Properties predicted by machine learning for known or invented materials (not simulated directly)

formula	space group	system	theory	result
ScU3Ga2Pt2	P3	(01-11) surface	ML-RPBE	ΔE_ads(CO) at the RPBE level -1.66 eV
(101̄2)-oriented MnRe₃Hf₂ surface	P6₃/mmc	-	ML-RPBE	E_ads(O) from RPBE -2.32 eV
Nb4Mn2In5	P2/m	(101) surface	ML-RPBE	E_ads(C) from RPBE 1.99 eV
(170)-oriented ThCu₂Se₃ surface	Cmcm	-	an ML model of the study of adsorption in HSE06 (starting from r2SCAN's structures)	hybrid-DFT (HSE06) adsorption energy for *H 0.76 eV
(112̄4)-oriented PdTc₃Tb₂ surface	P6₃/mmc	-	ML-RPBE	E_ads(H) from RPBE -0.76 eV
(111)-oriented Zr₃₂C₃₁ surface	Pm3̄m	-	an ML model of the study of adsorption in HSE06+D4 (starting from r2SCAN's structures)	energy of adsorption of hydrogen from D4-corrected HSE06 -1.55 eV
SrZn2Al2Ge2	R-3m	(0001) surface	an ML model of the study of adsorption in HSE06+D4 (starting from r2SCAN's structures)	energy of adsorption of oxygen from D4-corrected HSE06 -0.83 eV
NiCuSb2	P-3m1	(01-14) surface	an ML model of the study of adsorption in HSE06 (starting from r2SCAN's structures)	energy of adsorption of CO from the Heyd–Scuseria–Ernzerhof (HSE06) functional -1.00 eV
(001)-oriented Ir₅Cu₂Ni surface	P4/mmm	-	ML-RPBE	E_ads(S) from RPBE -1.78 eV
Si₂N₃H (silicon nitride imide)	Cmc2₁	(041) surface plane	an ML model of the study of adsorption in HSE06+D4 (starting from r2SCAN's structures)	adsorption energy E_ads of CO calculated using HSE06 with the D4 dispersion correction -1.32 eV
(103)-oriented Zr₂CaN₂ surface	Immm	-	ML-RPBE	E_ads(N) from RPBE -2.85 eV
(110)-oriented Ir₃Fe surface	Pm3̄m	-	an ML model of the study of adsorption in HSE06+D4 (starting from r2SCAN's structures)	adsorption energy E_ads of CO calculated using HSE06 with the D4 dispersion correction -2.37 eV